A fitted model's guesses for known or invented materials (not calculations):

interface between a-Hf<sub>0.8</sub>P<sub>0.2</sub>O<sub>1.8</sub>N<sub>0.2</sub> and ML WSe<sub>2</sub> | ML-r2SCAN with hybrid band edges (remark: a learned potential made the glass; this method failed a lab check) | conduction band offset (CBO, barrier for electrons): 1.51 eV
interface between a-Si<sub>0.8</sub>Ge<sub>0.2</sub>O<sub>1.71</sub>N<sub>0.19</sub> and GaN | ML-r2SCAN with hybrid band edges (remark: a learned potential made the glass; this method failed a lab check) | conduction band offset (CBO, barrier for electrons): 2.94 eV
interface between a-Nd<sub>0.8</sub>P<sub>0.2</sub>O<sub>1.7</sub> and 4H-SiC | ML-r2SCAN with hybrid band edges (remark: a learned potential made the glass; this method failed a lab check; 4f levels left out) | conduction band offset (CBO, barrier for electrons): 0.93 eV
amorphous Al0.9Mg0.1O1.45 on AlGaAs2 | ML-r2SCAN with hybrid band edges (remark: a learned potential made the glass; this method failed a lab check) | conduction band offset (CBO, barrier for electrons): 1.33 eV
interface between a-Ga<sub>0.9</sub>Ta<sub>0.1</sub>O<sub>1.6</sub> and InGaSb<sub>2</sub> | ML-r2SCAN with hybrid band edges (remark: a learned potential made the glass; this method failed a lab check) | conduction band offset (CBO, barrier for electrons): 1.10 eV
interface between a-Ge<sub>2</sub>Sc<sub>2</sub>O<sub>7</sub> and InGaAs<sub>2</sub> | ML-r2SCAN with hybrid band edges (remark: a learned potential made the glass; this method failed a lab check) | conduction band offset (CBO, barrier for electrons): 2.31 eV
interface between a-Si<sub>0.6</sub>P<sub>0.4</sub>Se<sub>2.2</sub> and GaN | ML-r2SCAN with hybrid band edges (remark: a learned potential made the glass; this method failed a lab check) | conduction band offset (CBO, barrier for electrons): 1.60 eV
interface between a-Si<sub>0.9</sub>Al<sub>0.1</sub>N<sub>1.3</sub> and Si | ML-r2SCAN with hybrid band edges (remark: a learned potential made the glass; this method failed a lab check) | conduction band offset (CBO, barrier for electrons): 1.57 eV